Surrogate-model predictions (not first-principles results)

[ML-r2SCAN meta-GGA] La₁₆Ti₁₆TeN₃₁ (No. 123), (211)-oriented surface: work function = 2.5 eV
[ML-r2SCAN meta-GGA] Y2FePt3Si4 (P-4m2): shear modulus μ = 61 GPa
[ML-r²SCAN+rVV10] I41md NbP(001) on Cmcm ZrSi2(010) (remark: this method failed a lab check): work per unit area to separate the interface into two free surfaces = 4.6 J/m²
[ML-HSE06 + SOC] InₓGa₁₋ₓP (x = 0.25)/In₀.₇₅Al₀.₂₅As₀.₂₅P₀.₇₅ heterostructure, (110) orientation, at the in-plane lattice constant of InAs (remark: this method failed a lab check): valence band lineup (In₀.₂₅Ga₀.₇₅P measured from In₀.₇₅Al₀.₂₅As₀.₂₅P₀.₇₅) = 0.3 eV
[ML-r2SCAN meta-GGA] PtGe on Ge(110): energy per unit interface area = 0.7 J/m²
[ML-r2SCAN meta-GGA] YTh₃C₂As₂ (No. 5): predicted band-gap energy = 0.0 eV
[ML-r²SCAN+rVV10] SrCdOTe (No. 186): electron effective mass = 0.19 m_0
[ML-r²SCAN on a learned potential's paths] BaZrO₃ (barium zirconium oxide) (No. 62), oxygen vacancy (Vac_{O}) diffusion, ion charge: -2, path: the easiest: activation energy for migration = 0.6 eV
[ML-r2SCAN meta-GGA] W₆Nb₅Fe (No. 2): unscreened plasma frequency = 4.3 eV
[ML-PBEsol + SOC] LaRh3 (Pm-3m): electrical resistivity at 300 K = 22 μΩ-cm
[ML-HSE06 hybrid DFT] MgZn3S4 (I-42m), V on Mg's site (remark: further charges may be stable): transition level ε(+/0) measured from the VBM = 2.0 eV
[ML-r2SCAN meta-GGA] La4Zn4B2O13 (Cc): hole effective mass = 4 m_0
[ML-r2SCAN meta-GGA] Sc₅NiAu (No. 115): predicted band-gap energy = 0.0 eV
[ML-r2SCAN meta-GGA] Rh with Br in solid solution (600 K): free energy of grain boundary segregation = -1.4 eV
[ML-r2SCAN meta-GGA] Zn₂₁Co₂₁CuNi₁₈ (No. 1): K_0 = 170 GPa
[ML-r2SCAN meta-GGA] 3C-SiC (001) contacted by PtSi: energy per unit interface area = 1.1 J/m²
[ML-r²SCAN+rVV10 with HSE06 band edges] monoclinic Y₂SiO₅ (101̄) deposited on monoclinic Ga₂Se₃ (010): valence band lineup (Y₂SiO₅ measured from Ga₂Se₃) = -2.9 eV
[ML-r²SCAN+rVV10] 1L-PtTe₂/HfTe₂: rigid work of separation = 0.3 J/m²
[ML-r²SCAN with HSE06's shift] melt-quenched amorphous Te₅₅Hf₈Se₃₇ (remark: a learned potential made the glass; this method failed a lab check): predicted E_g (Tauc) = 0.7 eV
[ML-r²SCAN+rVV10] melt-quenched amorphous 61.5Al₂O₃–30.8B₂O₃–7.7SiO₂ (mol%) (remark: a learned potential made the glass): ΔE_f = -3.0 eV/atom
[ML-r²SCAN+rVV10] Zr₂Ti₁₀MnAg (No. 225): shear modulus μ = 40 GPa
[an ML model of a dielectric-dependent hybrid + SOC] SrSnO₃/SrZrₓSn₁₋ₓO₃ (x = 0.25) heterostructure, (001) orientation, at the in-plane lattice constant of GdScO₃ (remark: this method failed a lab check): valence band lineup (SrSnO₃ measured from SrZr₀.₂₅Sn₀.₇₅O₃) = 0.0 eV
[ML-r2SCAN meta-GGA] Mg₂Ir₃Sn (No. 164): heat of formation = -0.4 eV/atom
[ML-r2SCAN meta-GGA] Mo3Ge on ZnO(0001): energy per unit interface area = 1.1 J/m²